LaScN₂(101) surface in I4̄2d, No. 122, from the bulk band edges; ML-r²SCAN; ionization energy 2.55 eV
NaYP₂O₇ in C2/m, #12; ML-r²SCAN (remark: without LO-TO splitting); highest zone-center phonon 1222 cm⁻¹
In(101)/Pd$_{2}$Si(0001) interface; ML-r2SCAN+rVV10 (remark: this method failed a lab check); work of separation 2.07 J/m²
Mo$_{3}$W/amorphous Al$_{2}$O$_{3}$; ML-r²SCAN (remark: a learned potential made the glass); unrelaxed work of separation 2.32 J/m²
amorphous Ta65Zr35 oxide; ML-r2SCAN+rVV10 (remark: a learned potential made the glass); density 7.02 g/cm³
1L-SnSe/Au(111); ML-r2SCAN+rVV10 with HSE06 band edges (remark: this method failed a lab check); electron barrier 1.02 eV
Fm$\bar{3}$m Pd(100)/I4/mmm Ba$_{4}$As$_{2}$O(001) interface; ML-r2SCAN+rVV10 with HSE06 band edges (remark: this method failed a lab check); electron barrier 0.24 eV
CaNi$_{2}$TeO$_{6}$ in #186; ML-r2SCAN+U; electron effective mass 0.47 electron masses
Co$_{2}$ZrSb in #194; ML-r²SCAN; phonon-limited resistivity at 300 K 76 μΩ cm
CsRbCl6 in P2/m, (111) surface, from the bulk band edges; ML-r2SCAN+rVV10; ionization energy 6.57 eV
Fd$\bar{3}$m ZrW$_{2}$(100) on top of C2/m NbSb$_{2}$(10$\bar{1}$), lattice match 2; ML-r2SCAN+rVV10 (remark: this method failed a lab check); work of separation 3.10 J/m²
In$_{5}$Sb$_{3}$S in #193; ML-r²SCAN; plasma frequency 2.87 eV
Na2Ti2O5 in C2/m; ML-HSE06 (remark: without LO-TO splitting); highest zone-center phonon 891 cm⁻¹
Ge2ON2 in Cmc21, C on N's site, in the growth that favours it most; ML-r2SCAN with HSE06 band edges (remark: further charges may be stable); formation energy with Fermi level in mid gap 2.51 eV
melt-quenched amorphous silicon magnesium oxynitride (Mg/(Si+Mg) = 0.42, N/(N+O) = 0.27); ML-r²SCAN (remark: a learned potential made the glass); estimated gap with tail states 3.39 eV
Fm$\bar{3}$m TaC(100)/Fm$\bar{3}$m BaTe(100) interface; ML-r2SCAN+rVV10 with HSE06 band edges (remark: this method failed a lab check); electron barrier 0.55 eV
BaSrCoWO6 in P-1; ML-r2SCAN+U; shear modulus 60 GPa
Ho$_{2}$Au$_{2}$Ge in #127, (201) surface plane; an ML model of the study of adsorption in HSE06 (starting from r2SCAN's structures); adsorption energy of N by HSE06 -0.61 eV
NaLaCuWO$_{6}$ in #11, (001) surface plane, from the bulk band edges; ML-r2SCAN+U; ionization energy 5.41 eV
wolframite InNbO$_{4}$, nitrogen replacing oxygen; ML-HSE06 (remark: further charges may be stable); transition level above valence band (0/-1) 2.12 eV
Zr$_{6}$CuZn$_{5}$ in #71; ML-r²SCAN; bulk modulus 114 GPa
Pnma YCuS$_{2}$(001)/R$\bar{3}$m GaGeTe(0001) stack; ML-r2SCAN+rVV10 with HSE06 band edges; valence offset (film less substrate) -1.38 eV
La$_{8}$Ni$_{3}$CoO$_{16}$ in #12; ML-HSE06; estimated band gap 3.13 eV
InIrF$_{6}$ in #12; ML-r2SCAN+rVV10; hole mass 8.3 m_e
CsYSeS3 in P21/m; ML-r2SCAN+rVV10; electron effective mass 0.52 electron masses
Zn$_{3}$SbTe$_{4}$ in #121, neutral vacancy on the zinc sublattice, μ_Zn at the Zn-rich limit; ML-r2SCAN+rVV10; formation energy 0.58 eV
K3Al2As3 in P21/m, Mg on Al's site, in the growth that favours it most; ML-r2SCAN+rVV10 with HSE06 band edges (remark: further charges may be stable); formation energy with Fermi level in mid gap -0.03 eV
Mg$_{4}$P$_{6}$N$_{12}$O in #225; ML-r²SCAN (remark: without LO-TO splitting); highest zone-center phonon 1202 cm⁻¹
amorphous Ge29As4Se67; ML-r2SCAN+D3 (remark: a learned potential made the glass); estimated gap without tail states 1.71 eV
NdPd₃Sb₂(001) surface in C2/m, No. 12; ML-r²SCAN; surface energy 0.99 J/m²
Pd$_{6}$In$_{2}$H in #42, (313) surface plane; ML-r²SCAN; surface energy 1.27 J/m²
interface of β-AlGaO$_{3}$ with β-(Al$_{x}$Ga$_{1-x}$)$_{2}$O$_{3}$ (x = 0.375), pseudomorphic on β-Al$_{0.5}$Ga$_{1.5}$O$_{3}$($\bar{2}$01); an ML model of a dielectric-dependent hybrid + SOC (remark: this method failed a lab check); electron barrier from the first layer into the second -0.26 eV